Surrogate-model predictions

Within ML-predicted r2SCAN+rVV10, R-3m Ba2PCl(10-14) on I4/mmm Rb2HgO2(001) is found to have an ideal work of separation (W_sep) of 0.39 J m-2.

Within ML-predicted r2SCAN+rVV10, Fm-3m Cu(111) on I4/mmm Ba4As2O(101) (remark: this method failed a lab check: work of separation) is found to have an ideal work of separation (W_sep) of 1.22 J m-2.

tetragonal Si3Ge(112) [diamond structure (110)] on a monoclinic SrNb2O6(010) substrate was studied in ML-predicted r2SCAN+rVV10, where its ideal work of separation (W_sep) equals 1.34 J m-2.

fcc Au(111) on a cubic LaTe(100) substrate was studied in ML-predicted r2SCAN+rVV10, where its ideal work of separation (W_sep) equals 1.83 J m-2.

orthorhombic PtGe(011) on a D8m V5Si3(110) substrate was studied in ML-predicted r2SCAN+rVV10, where its ideal work of separation (W_sep) equals 3.45 J m-2.

P63mc CdBr2(0001) [4H polytype] on Pm-3m BaSnO3(110) was studied in ML-predicted r2SCAN+rVV10, where its ideal work of separation (W_sep) equals 0.33 J m-2.

tetragonal Tb2O2Te(103) on a cubic BaF2(111) substrate was studied in ML-predicted r2SCAN+rVV10, where its ideal work of separation (W_sep) equals 0.73 J m-2.

Within ML-predicted r2SCAN+rVV10, Pm-3m VIr3(110) on Fm-3m Rh(100) is found to have an ideal work of separation (W_sep) of 5.75 J m-2.

bcc K(100) on a cubic LaS(100) substrate was studied in ML-predicted r2SCAN+rVV10, where its ideal work of separation (W_sep) equals 0.27 J m-2.

Pm-3n V3Sn(100) on Pnma TiB(001) was studied in ML-predicted r2SCAN+rVV10, where its ideal work of separation (W_sep) equals 4.62 J m-2.

tetragonal Hf3Si2(111) on a marcasite-type CuSe2(001) substrate was studied in ML-predicted r2SCAN+rVV10, where its ideal work of separation (W_sep) equals 3.76 J m-2.

Within ML-predicted r2SCAN+rVV10, CoAl(110) bonded to δ-MoN-type MoN(0001) (remark: this method has passed no lab check, and failed one on pairs that react) is found to have a separation work of 3.46 J m-2.

Re(0001) bonded to Ta-terminated ε-Fe2N-type Ta2N(10−11) was studied in ML-predicted r2SCAN+rVV10 (remark: this method has passed no lab check, and failed one on pairs that react), where its separation work equals 4.98 J m-2.

Re(0001) bonded to fluorite-type CeO2(111) was studied in ML-predicted r2SCAN+rVV10 (remark: this method failed a lab check: a work of adhesion's change between two substrates), where its separation work equals 2.22 J m-2.

Within ML-predicted r2SCAN+rVV10, C15 LuIr2(111) on a hexagonal Re(0001) substrate is found to have an ideal work of separation (W_sep) of 5.6 J m-2.

bcc Na(100) on an orthorhombic Ca2Si(100) substrate was studied in ML-predicted r2SCAN+rVV10 (remark: this method failed a lab check: work of separation), where its ideal work of separation (W_sep) equals 0.65 J m-2.

P-4m2 Si3Ge(112) [diamond structure (110)] on Fm-3m SnTe(110) was studied in ML-predicted r2SCAN+rVV10, where its ideal work of separation (W_sep) equals 1.06 J m-2.

tetragonal Hf2Ge(112) on a fcc Au(100) substrate was studied in ML-predicted r2SCAN+rVV10, where its ideal work of separation (W_sep) equals 3.8 J m-2.

Within ML-predicted r2SCAN+rVV10, A15 Nb3Au(110) on a tetragonal CuGaS2(110) substrate (remark: this method failed a lab check: work of separation) is found to have an ideal work of separation (W_sep) of 2.86 J m-2.

Within ML-predicted r2SCAN+rVV10, cubic ZrC(100) on a rhombohedral NaInS2(10-11) substrate (remark: this method failed a lab check: work of separation) is found to have an ideal work of separation (W_sep) of 0.53 J m-2.

Within ML-predicted r2SCAN+rVV10, trigonal MgO2H2(0001) on an orthorhombic BaPbO3(110) substrate is found to have an ideal work of separation (W_sep) of 0.72 J m-2.

Within ML-predicted r2SCAN+rVV10, P4/nmm Ta2Se(001) on Fd-3m ZrW2(100) is found to have an ideal work of separation (W_sep) of 1.9 J m-2.

Within ML-predicted r2SCAN+rVV10, tetragonal Ta5Ge3(101) on a monoclinic MoO2(100) substrate is found to have an ideal work of separation (W_sep) of 2.58 J m-2.

Ti(0001) on NaCl(110) (rock salt structure) was studied in ML-predicted r2SCAN+rVV10 (remark: this method failed a lab check: a work of adhesion's change between two substrates), where its separation work equals 0.87 J m-2.